# Neural-network predictions (not first-principles results)

ML-r2SCAN+rVV10 gives the (010) surface plane of In1 Ru5 Y6 [Cmmm, orthorhombic] an electron work function of 3.67 eV.
ML-r2SCAN with HSE06 band edges gives a VSb2 contact on 3C-SiC(100) (remark: this method failed a lab check) an n-type Schottky barrier height of 0.36 eV.
ML-r²SCAN predicts that the (01-11) surface plane of Ca1 Ge1 Sn1 [P-3m1, trigonal] has a surface energy per unit area of 0.61 J/m².
ML-r2SCAN+rVV10 with HSE06 band edges gives a CaTiO3(010)/RbH(100) heterostructure a valence-band offset (film minus the substrate) of -0.58 eV.
ML-r2SCAN+rVV10 with HSE06 band edges gives monolayer GaS on Ag(111) (remark: this method failed a lab check) an n-type Schottky barrier height of 0.46 eV.
ML-r2SCAN+rVV10 gives amorphous SiO2–Li2O–P2O5 (83 mol% SiO2, 8.8 mol% Li2O, 8.2 mol% P2O5) (remark: a learned potential made the glass) a mass density ρ_m of 2.28 g/cm3.
ML-r²SCAN predicts that Hf4 In5 Pt2 [P2/m, monoclinic] has a shear modulus μ of 56 GPa.
ML-r2SCAN+rVV10 gives amorphous SiO2–Al2O3–Y2O3 (62.1 mol% SiO2, 28.3 mol% Al2O3, 9.7 mol% Y2O3) (remark: a learned potential made the glass) a formation energy relative to the pure elements of -3.18 eV atom⁻¹.
ML-r2SCAN0 gives LiCa2F5 [R-3] a predicted band-gap energy of 7.71 eV.
ML-r²SCAN gives Mn4Co8Al3Ge [R-3m] a plasma frequency of 2.99 eV.
ML-HSE gives the (331) surface plane of O2 Zr1 [Fm-3m, cubic] (from the bulk band edges) an ionisation energy of 6.81 eV.
ML-r²SCAN predicts that the (110) surface of Li2HgGeTe2S2 [Pmn21] has an ionisation energy of 5.55 eV.
ML-r2SCAN+U gives Ca4 Fe3 Nb2 O18 Ta2 [P21/c, monoclinic] (absolute temperature 300 K) a lattice thermal conductivity without isotope scattering of 3.5 W/(m·K).
ML-r2SCAN with HSE06's shift predicts that amorphous Te43S57 (at.%) (remark: a learned potential made the glass; this method failed a lab check) has a predicted E_Tauc of 0.92 eV.
ML-r2SCAN+U gives Co1 Na1 Ni2 O4 [Cmmm, orthorhombic] (absolute temperature 300 K) a lattice thermal conductivity without isotope scattering of 27.9 W/(m·K).
ML-r²SCAN predicts that the (10-11) surface of Mo2C [P-31m] has a surface energy per unit area of 2.82 J/m².
ML-r2SCAN with HSE06 band edges predicts that an YSb contact on ZnO(10-10) (remark: this method failed a lab check) has an n-type Schottky barrier height of -0.18 eV.
ML-r²SCAN gives a neutral Lu vacancy in Ag1 F6 Lu1 Rb2 [Ibam, orthorhombic] (at the Lu-rich extreme) a defect formation enthalpy ΔH_f of 12.75 eV.
ML-r²SCAN gives Sc5Cu2Au3Al15 [I4mm] a plasma frequency of 3.43 eV.
ML-r2SCAN+rVV10 predicts that C8H5SrN2O2 [P21/c] has an electron effective mass m* of 6.3 m_0.
ML-r²SCAN predicts that Cd1 Cu1 Ge2 O6 [C2/c, monoclinic] has a ΔH_f of -1.49 eV atom⁻¹.
ML-r²SCAN predicts that Bi3Zr on amorphous HfSiO4 (remark: a learned potential made the glass; this method failed a lab check) has an eWF of 4.29 eV.
ML-r²SCAN predicts that Ba4RaNb3O12 [Im-3m] has a B_0 of 134 GPa.
ML-HSE gives Al on Zn's site in ZnInAsSe [R3m] (remark: further charges may be stable) a trap level E_t − E_v (+1/0) of 1.03 eV.
ML-r2SCAN+rVV10 predicts that Ag4 Cd2 Na2 S10 Si3 Te1 [I-4, tetragonal] has a shear modulus μ of 12.9 GPa.
ML-r2SCAN with HSE06 band edges predicts that a B dopant on a Si site in Si1 Sr2 [Pnma, orthorhombic] (remark: further charges may be stable) has a trap level E_t − E_v (0/−1) of 0.68 eV.
ML-HSE06 + SOC predicts that the Ga0.8125Al0.1875As/Ga0.5In0.5P heterojunction grown on In0.0625Al0.875Ga0.0625As(001) (remark: this method failed a lab check) has a valence-band offset (first layer minus the second layer) of 0.36 eV.
ML-r2SCAN+U predicts that Zr7RuW8O32 [I-42m] has a shear modulus μ of 115 GPa.
ML-r²SCAN predicts that CrCoAl2 [P-62m] has a B_0 of 130 GPa.
ML-r²SCAN gives Co2CuGe3 [P63cm] a ΔH_f of -0.02 eV atom⁻¹.
an ML model of a dielectric-dependent hybrid + SOC predicts that BiAl0.75Sc0.25O3/KTaO3 on NaTa0.25Nb0.75O3(001) (remark: this method failed a lab check) has a valence-band offset (first layer minus the second layer) of 0.91 eV.
an ML model of the study of a defect (r2SCAN+rVV10, against HSE06's band edges) gives interstitial H in Cd3 S1 Se2 [Cc, monoclinic] (remark: further charges may be stable) a formation energy of the defect with the Fermi level at mid-gap, under growth conditions that favour it of 1.28 eV.